a Rh(100) contact to 1L-MoSSe (Se side down) was studied in ML-r2SCAN+rVV10, where its Wad (unrelaxed) equals 1.57 J m⁻².